Surrogate-model predictions for materials that may not exist.

At the ML-r2SCAN level, BiGa<sub>3</sub>GeLiSb (space group R3m, no. 160) shows an incompressibility of 48.6 GPa.
According to ML-r2SCAN, amorphous Zr50Mg34Ti16 (remark: a learned potential made the glass) has a formation energy E<sub>f</sub> of 0.16 eV atom⁻¹.
At the ML model of a learned potential level, amorphous Si<sub>0.72</sub>Ta<sub>0.28</sub>O<sub>2.14</sub> shows a mass density of 3.54 g/cm3.
At the ML-r2SCAN level, amorphous Ni73B13Ta14 (remark: a learned potential made the glass; the modulus is about 15% above a fully relaxed glass's) shows a modulus of elasticity of 142 GPa.
According to ML-r2SCAN, K<sub>8</sub>(H<sub>6</sub>TeSe<sub>6</sub>)(As<sub>8</sub>Se<sub>24</sub>)·2H<sub>2</sub>O (space group P-1, no. 2) has an incompressibility of 12.0 GPa.
At the ML-r2SCAN+U level, TiMnNb3NO9 (space group Amm2) (at 300 K) shows a k<sub>L</sub> (no isotope scattering) of 5.6 W/m·K.
At the ML-r2SCAN level, amorphous Fe<sub>0.47</sub>Co<sub>0.42</sub>Ta<sub>0.04</sub>B<sub>0.07</sub> (remark: a learned potential made the glass) shows a formation energy E<sub>f</sub> of 0.06 eV atom⁻¹.
According to ML-HSE06 + SOC, Si0.40625Ge0.59375/Al0.375Ga0.625As on Ge(110) (remark: this method failed a lab check) has a CBM of Al<sub>0.375</sub>Ga<sub>0.625</sub>As relative to Si<sub>0.40625</sub>Ge<sub>0.59375</sub> of 0.35 eV.